CdRuV(PO4)2F2 (P1, #1) by ML-r2SCAN+U => predicted band gap 0.77 eV
glassy (SnO2)0.59(TiO2)0.41 by ML-r2SCAN+rVV10 (remark: a learned potential made the glass) => Young's modulus 125 GPa